Crystal, Theory, Remark, Predicted Tauc band gap [eV]
a-Si0.97Sr0.03O0.807N0.775, ML-r2SCAN with HSE06's shift, a learned potential made the glass; this method failed a lab check, 5.1
amorphous 85ZrO2-11HfO2-4SiO2 (mol%), ML-r2SCAN with HSE06's shift, a learned potential made the glass; this method failed a lab check, 5.1
amorphous 55.4SiO2-20.5Al2O3-16.9CaO-7.2TiO2 (mol%), ML-r2SCAN with HSE06's shift, a learned potential made the glass; this method failed a lab check, 4.7
amorphous La54Al35Si11 oxide, ML-r2SCAN with HSE06's shift, a learned potential made the glass; this method failed a lab check, 5.7
a-Ta16As4Se69Te11, ML-r2SCAN with HSE06's shift, a learned potential made the glass; this method failed a lab check, 1.3
amorphous Al63As11Se26, ML-r2SCAN with HSE06's shift, a learned potential made the glass; this method failed a lab check, 2.0
a-As28Sb10Te29Se33, ML-r2SCAN with HSE06's shift, a learned potential made the glass; this method failed a lab check, 1.0
amorphous 71.8SnO2-16.7In2O3-11.5Al2O3 (mol%), ML-r2SCAN with HSE06's shift, a learned potential made the glass; this method failed a lab check, 2.5
amorphous Hf43Si32La25 oxynitride with 29% N, ML-r2SCAN with HSE06's shift, a learned potential made the glass; this method failed a lab check, 4.1
a-La0.4Si0.36Zr0.24O1.075N0.483, ML-r2SCAN with HSE06's shift, a learned potential made the glass; this method failed a lab check, 3.8
a-Sb39Ge6Se55, ML-r2SCAN with HSE06's shift, a learned potential made the glass; this method failed a lab check, 1.2
amorphous 48.3BaO-14.9Y2O3-18.4MgO-18.4TiO2 (mol%), ML-r2SCAN with HSE06's shift, a learned potential made the glass; this method failed a lab check, 4.6
a-B0.72Ti0.28O0.907N0.489, ML-r2SCAN with HSE06's shift, a learned potential made the glass; this method failed a lab check, 3.5
a-Ge32Ga15Te53, ML-r2SCAN with HSE06's shift, a learned potential made the glass; this method failed a lab check, 0.6
a-Ge42Sb8Te40Se10, ML-r2SCAN with HSE06's shift, a learned potential made the glass; this method failed a lab check, 0.4
amorphous Sb30As20Te50, ML-r2SCAN with HSE06's shift, a learned potential made the glass; this method failed a lab check, 0.6